Crystal, Space group, Theory, Result
Ba2Sb2O7, P-1, ML-r2SCAN + spin-orbit coupling, valence spin splitting 0.0 meV
tetragonal Ba2MnSe2F2, "P-4m2, #115", ML-r2SCAN+rVV10 shifted to the HSE06 gap, Abbe number 15
tetragonal Sc-Al-Ir-Sn compound Sc2AlIrSn4, "I4mm, #107", ML-DFT-r2SCAN, log moment slope with log volume 2.3
TaIrO2, F-43m, ML-DFT-r2SCAN, daylight through a 10 nm film 39 %